Estimates, from a fitted model

Columns: ML-estimated band-gap energy [eV]; ML-estimated Debye temperature [K]; ML-estimated heat conductivity [W m⁻¹ K⁻¹]; ML-estimated bulk modulus [GPa]; ML-estimated highest optical phonon frequency [wavenumbers]
Na3SmCl6 6.00 230 1.02 20.4 260
Ag2Sn2Hg3Se8 0.90 150 0.469 38.6 226
Ag2GeS2.71Se0.29 1.86 200 0.198 51 425
AlNiAsO5 4.25 520 4.68 109 982
Cu0.9Mn0.1O 1.51 360 3.66 137 601
Li0.95Ag0.05GaGe2Se6 2.48 220 1.06 31.1 382
Fm-3m NaSb0.4As0.6Se2 1.49 180 0.67 23.1 257
Dy2Ni3Cl2O5 3.03 330 3.53 91 715
LiTe6 0.46 150 6.0 21.9 228
Cu4PdAs2S8 1.18 290 2.16 65 392
Cu0.02Ag0.98RhS2 1.11 230 2.25 88 373
SrBaGeSe4 2.46 190 0.81 29.8 295
Au2ZnGa9Se9 1.67 220 1.03 49.4 297
Sn0.12Pb0.88Se 0.09 170 1.24 52 51.0
Pb0.99Ba0.01F2 5.83 210 1.23 61 265
LiTaAg2Te4 1.54 120 1.35 14.1 309
Ba3K2Te4 2.85 150 1.10 21.9 133
Hg3AsSe4Br0.85Cl0.15 2.13 140 0.343 28.8 292
La1.6Ba0.4NiO4.08 2.88 380 2.37 129 723
Rb2CdBr4 4.14 130 0.68 13.7 174
Tm2SeO6 4.72 400 3.49 145 857
CeRbCdSe3 2.32 170 1.05 26.0 215
Na6Mg6MnTe3Se7 2.63 220 1.44 34.2 292
Cmcm PrCe6N9 1.56 370 3.06 131 654